Estimates for ideal, clean interfaces

tantalum disulfide (0001)/SrAgP(101̄0) junction | estimated r²SCAN+rVV10 (remark: this method failed a lab check: work of separation) | work of separation: 0.74 J/m²
chromium dioxide (101)/Ta₅B₆(010) junction | estimated r²SCAN+rVV10 | work of separation: 2.97 J/m²
nickel carbide (011̄2)/praseodymium hexaboride (111) junction | estimated r²SCAN+rVV10 | work of separation: 3.15 J/m²
zinc gallate (110)/lanthanum lutetium oxide (100) junction | estimated r²SCAN+rVV10 | work of separation: 2.64 J/m²